Machine-learning estimates for materials that may not exist

Task: estimate the ML-r²SCAN+rVV10 with HSE06 band edges result for P4/nmm SnO(001) on P21 HfZrO4(001) [ferroelectric hafnia (100)].
Answer: VBO (SnO − HfZrO4) 3.7 eV